Values estimated by a neural network for real and hypothetical materials (not calculations)

1. Al3LaO6 in P-1, no. 2, Cl-for-O substitution: ML-HSE (remark: further charges may be stable) E(+/0) - E_VBM 5.40 eV